Within ML-r2SCAN, the amorphous SiO2/HfO2 interface modified by an oxide layer of 75 at.% Al and 25 at.% Lu on a cation basis (remark: a learned potential made the glass; this method failed a lab check; the HfO2 is largely crystalline) is found to have a threshold shift of 0.03 V.
FIOSn2 (P2_1/c, monoclinic) was studied in ML-r2SCAN, where its electronic permittivity by r2SCAN equals 5.3.
Within ML-r2SCAN+rVV10 with HSE06 band edges, the Cd (10-10)/ML PtS2 junction (remark: this method failed a lab check) is found to have an electron barrier of 0.7 eV.
the AcK2LaSe4Sr4Te4 (001) surface (P2_1/m, monoclinic) (from the bulk band edges) was studied in ML-HSE06, where its ionization potential equals 3.1 eV.
V_O in strontium stannate (R-3c, rhombohedral) was studied in ML-HSE06 (remark: further charges may be stable), where its transition level above valence band (+1/0) equals 2.8 eV.
Within ML-r2SCAN+rVV10, the Co (0001)/ML PbI2 junction is found to have a unrelaxed work of separation of 0.6 J/m².
Within ML-r2SCAN, Hg4TeO3 (P-43m) is found to have a formation energy of -0.3 eV per atom.
Within ML-r2SCAN, the (102) surface of OsO4 (I-42m) (from the bulk band edges) is found to have an ionization potential of 9.0 eV.
Within ML-r2SCAN, Cu and Cd on each other's sites in CuCd2AlS4 (I-4) (charge: 0) is found to have an energy to exchange two nearby atoms of 0.4 eV.
Within ML-r2SCAN, BaGa4O7 (P63/m) is found to have a static dielectric constant of 12.
Within ML-r2SCAN, Ag6AuBi (C2, monoclinic) is found to have a formation energy of 0.0 eV per atom.
Within ML-HSE06, Co_Mg in Mg2N2Sr (P-3m1, trigonal) (remark: further charges may be stable) is found to have a transition level above valence band (+1/0) of 0.8 eV.
Au31CuS16 (R-3m, rhombohedral) was studied in ML-r2SCAN (remark: without LO-TO splitting), where its highest zone-center phonon frequency equals 395 cm⁻¹.
TaSi2 (11−21) (C40 type) with a Rh (111) overlayer was studied in ML-r2SCAN+rVV10 (remark: this method failed a lab check), where its work of separation equals 5.1 J/m².
Within ML-r2SCAN+rVV10, RuO2 (100) (rutile type) with a Ni (111) overlayer (remark: this method failed a lab check) is found to have a work of separation of 2.6 J/m².
Within ML-r2SCAN+rVV10, Cl2Cs2HfI4 (C2/m, monoclinic) is found to have a predicted band gap of 2.5 eV.